# Estimates from a network trained on simulations for materials that may not exist

We ran ML-r²SCAN on Li3Ba2NbN4 [C2/c, monoclinic] and found that its hole polaron binding energy is 177 meV. We ran ML-r²SCAN+rVV10 and r²SCAN on LiBe2Zn2P3 [P-1, triclinic] and found that its hole polaron binding energy is 24.9 meV.